Tl2MoO6 (space group P42/mnm) was studied in ML-r²SCAN (remark: without LO-TO splitting), where its highest-frequency Γ mode without LO–TO splitting equals 766 1/cm.

Within ML-r²SCAN+U, Ta2Ti22O49 (space group Pm) (remark: without LO-TO splitting) is found to have a highest-frequency Γ mode without LO–TO splitting of 917 1/cm.

Within ML-r²SCAN+rVV10, PdGeSe3 (space group C2/m) (remark: without LO-TO splitting) is found to have a highest-frequency Γ mode without LO–TO splitting of 314 1/cm.

In3CdAsTe4 (space group C222_1) was studied in ML-r²SCAN+rVV10 (remark: without LO-TO splitting), where its highest-frequency Γ mode without LO–TO splitting equals 215 1/cm.

Within ML-r²SCAN, ordered K1.5Na1.5ScIn2O6 (space group C2/m) (remark: without LO-TO splitting) is found to have a highest-frequency Γ mode without LO–TO splitting of 581 1/cm.

Within ML-PBE0, Na4UNb2GeO12 (space group P-1) (remark: without LO-TO splitting) is found to have a highest-frequency Γ mode without LO–TO splitting of 915 1/cm.

Y3VO6 (space group R-3) was studied in ML-r²SCAN+U (remark: without LO-TO splitting), where its highest-frequency Γ mode without LO–TO splitting equals 644 1/cm.

Lu2MoO6 (space group Pmm2) was studied in ML-r²SCAN (remark: without LO-TO splitting), where its highest-frequency Γ mode without LO–TO splitting equals 875 1/cm.

Within ML-r²SCAN, lutetium pyrogermanate (Lu2Ge2O7) (space group C2/m) (remark: without LO-TO splitting) is found to have a highest-frequency Γ mode without LO–TO splitting of 950 1/cm.

AgGa2AsSe6 (space group P2_1) was studied in ML-r²SCAN+rVV10 (remark: without LO-TO splitting), where its highest-frequency Γ mode without LO–TO splitting equals 291 1/cm.

Hf4Th3Fe2N3 (space group Cmmm) was studied in ML-r²SCAN (remark: without LO-TO splitting), where its highest-frequency Γ mode without LO–TO splitting equals 536 1/cm.

TlYLaRbSe4 (space group R-3m) was studied in ML-r²SCAN+rVV10 (remark: without LO-TO splitting), where its highest-frequency Γ mode without LO–TO splitting equals 191 1/cm.

Within ML-r²SCAN, AgGeAlO4 (space group I-4) (remark: without LO-TO splitting) is found to have a highest-frequency Γ mode without LO–TO splitting of 877 1/cm.

VCu3TeS3 (space group R3m) was studied in ML-r²SCAN (remark: without LO-TO splitting), where its highest-frequency Γ mode without LO–TO splitting equals 444 1/cm.

Within ML-r²SCAN, ordered CaSi0.5Ge0.5Bi2O6 (space group P-1) (remark: without LO-TO splitting) is found to have a highest-frequency Γ mode without LO–TO splitting of 904 1/cm.

Y8Ge3C9N24 (space group Pnnm) was studied in ML-r²SCAN (remark: without LO-TO splitting), where its highest-frequency Γ mode without LO–TO splitting equals 2305 1/cm.